Crystal; Theory; Energy per unit interface area [J m-2]
TaRh3 in contact with AlN(10-10); ML-r2SCAN; 2.56
Yb in contact with ZnTe(001); ML-r2SCAN; -3.10
AuCu3 in contact with InGaAs2(110); ML-r2SCAN; 0.83
ScNi2Ga in contact with BAs(001); ML-r2SCAN; 0.29
Ti2Ga3 on c-BN(110); ML-r2SCAN; 3.13
RhBi2 on AlGaN2(000-1); ML-r2SCAN; 2.20
InP3 in contact with ZnO(0001); ML-r2SCAN; 0.78
YGa6 on 6H-SiC(0001); ML-r2SCAN; 1.48
YAg in contact with AlGaN2(10-10); ML-r2SCAN; -0.86
VGe2 in contact with In2AsP(001); ML-r2SCAN; 1.05
RhMo in contact with SiGe(001); ML-r2SCAN; -0.27
C49-TiSi2 in contact with InAs(110); ML-r2SCAN; 0.92
Ti3Ga on Si(111), with segregated C; ML-r2SCAN; -0.05
Rh2P in contact with AlGaN2(0001); ML-r2SCAN; 1.95
YGe in contact with InAlP2(001); ML-r2SCAN; -0.55
NbSi2 in contact with InGaAs2(001); ML-r2SCAN; 1.44
AuZn on α-Ga2O3(0001); ML-r2SCAN; 0.78
TaRu on InAlP2(110); ML-r2SCAN; 0.42
HfSn in contact with c-BN(110); ML-r2SCAN; 2.45
V3Sb in contact with InP(001); ML-r2SCAN; 0.28
MoIr in contact with AlAs(110); ML-r2SCAN; 1.25
NbB2 in contact with AlN(10-10); ML-r2SCAN; 2.41
HfSi2 in contact with BP(110); ML-r2SCAN; 1.31
VNi2 on AlSb(110); ML-r2SCAN; 0.65
TiSe in contact with Ge(001); ML-r2SCAN; 0.93
TaNi2 in contact with Si(110), with segregated N; ML-r2SCAN; -0.16
PdSi in contact with CdSe(0001); ML-r2SCAN; 0.71
VN in contact with O-terminated diamond(111); ML-r2SCAN; -4.97
Co in contact with Si(111), with segregated Mg; ML-r2SCAN; 0.48
Nb3Sb in contact with InGaP2(001); ML-r2SCAN; 0.17
Ti on 6H-SiC(000-1); ML-r2SCAN; -1.63
RuB2 in contact with Ga2AsP(001); ML-r2SCAN; 1.52